# Properties predicted by machine learning

Task: estimate the ML-r²SCAN result for trigonal CaCuCdF6 (space group P-31c).
Answer: rate of change of the band gap with pressure -15 meV/GPa

Q: What does ML-r²SCAN give for monoclinic Sr(OH)2 (space group P21/c)?
A: The rate of change of the band gap with pressure is 102 meV/GPa.

Task: estimate the ML-r²SCAN result for trigonal Y2O2S (space group P-3m1).
Answer: rate of change of the band gap with pressure 19 meV/GPa

Q: What does ML-r²SCAN+U give for LuVO3 (space group R-3)?
A: The rate of change of the band gap with pressure is -7 meV/GPa.

Task: estimate the ML-r²SCAN+rVV10 result for tetragonal MgMn3Se4 (space group P-4m2).
Answer: rate of change of the band gap with pressure -36 meV/GPa

Task: estimate the ML-r²SCAN+U result for rhombohedral CaTi(BO3)2 (space group R-3).
Answer: rate of change of the band gap with pressure 20 meV/GPa

Task: estimate the ML-r²SCAN result for orthorhombic Na2Si2S5 (space group Cmcm).
Answer: rate of change of the band gap with pressure -47 meV/GPa

Task: estimate the ML-r²SCAN+rVV10 result for Li6H2O2F4 (space group P21/c).
Answer: rate of change of the band gap with pressure 109 meV/GPa

Task: estimate the ML-r²SCAN+rVV10 result for Cr2H12N2O11 (space group P-1).
Answer: rate of change of the band gap with pressure -2 meV/GPa

Task: estimate the ML-r²SCAN result for orthorhombic RaCO3 (space group Pbca).
Answer: rate of change of the band gap with pressure 89 meV/GPa

Task: estimate the ML-r²SCAN result for monoclinic La4Au2O9 (space group P21/c).
Answer: rate of change of the band gap with pressure 12 meV/GPa

Task: estimate the ML-r²SCAN+rVV10 result for orthorhombic Ba6VCr2Se12 (space group Pnma).
Answer: rate of change of the band gap with pressure -23 meV/GPa

Q: What does ML-r²SCAN+rVV10 give for C7H10Ga3FNO12P3 (space group P-1)?
A: The rate of change of the band gap with pressure is 2 meV/GPa.

Task: estimate the ML-r²SCAN result for orthorhombic NaB3H8 (space group Pmn21).
Answer: rate of change of the band gap with pressure -97 meV/GPa

Task: estimate the ML-r²SCAN result for Nb2Rh2PSb (space group I-42d).
Answer: rate of change of the band gap with pressure -2 meV/GPa

Task: estimate the ML-r²SCAN+U result for monoclinic Mn2CuOF6 (space group C2/c).
Answer: rate of change of the band gap with pressure -11 meV/GPa